Machine-learning estimates, not calculations

crystal  functional  remark  result
Pt3Sn(111) coating on 4H-type silicon carbide (11−20)  ML-r2SCAN+rVV10  this method failed its lab check  work of interfacial separation per unit area 3.32 J m-2
orthorhombic platinum silicide (011)/cubic scandium trialuminide (110) stack  ML-r2SCAN+rVV10  -  interface separation energy 2.53 J m-2
rhombohedral thallium bismuth sulfide (10-14)/tetragonal strontium hydride bromide (001) stack  ML-r2SCAN+rVV10  -  interface separation energy 0.44 J m-2
tetragonal TaNi2(001)/rhombohedral Y6WO12(01-12) stack  ML-r2SCAN+rVV10  this method failed a lab check: work of separation  interface separation energy 1.65 J m-2